Surrogate-model predictions

P6/mmm ZrB2(10-11)/Ibam V6Si5(010) stack
functional: ML-r2SCAN+rVV10
work of separation: 3.9 J/m²

Im-3m Fe(100)/I-42d CdGeAs2(110) stack
functional: ML-r2SCAN+rVV10
remark: this method failed a lab check: work of separation
work of separation: 2.6 J/m²

I4/mmm In(110)/P-4m2 AlInAs2(100) [zincblende (110)] stack
functional: ML-r2SCAN+rVV10
remark: this method failed a lab check: work of separation
work of separation: 0.8 J/m²

Pnma Co2Si(100)/Pnma Ca2Ge(100) stack
functional: ML-r2SCAN+rVV10
remark: this method failed a lab check: work of separation
work of separation: 2.2 J/m²

P6222 NbSi2(0001)/Im-3m Li(110) stack
functional: ML-r2SCAN+rVV10
work of separation: 1.9 J/m²

Fm-3m TbAs(100)/I-42d CdSnAs2(100) stack
functional: ML-r2SCAN+rVV10
remark: this method failed a lab check: work of separation
work of separation: 0.5 J/m²

I4/mcm Ta2B(101) on P63/mmc MoTe2(0001)
functional: ML-r2SCAN+rVV10
remark: this method failed a lab check: work of separation
work of separation: 1.4 J/m²

P42/mnm MnF2(110)/Fm-3m SrS(100) stack
functional: ML-r2SCAN+rVV10
work of separation: 0.7 J/m²

Al(001) on W-terminated WC(0001)
functional: ML-r2SCAN+rVV10
remark: this method has passed no lab check, and failed one on pairs that react
work of separation: 4.2 J/m²

P63/mmc Sm(0001)/Pm-3m PrCd(110) stack
functional: ML-r2SCAN+rVV10
work of separation: 2 J/m²

Pm-3n Cr3Si(111)/F-43m BP(111)A stack
functional: ML-r2SCAN+rVV10
remark: this method failed a lab check: work of separation
work of separation: 4.2 J/m²

P63/mcm Hf5Al3N(10-10)/Pnma SrGd2O4(001) stack
functional: ML-r2SCAN+rVV10
remark: this method failed a lab check: work of separation
work of separation: 1.8 J/m²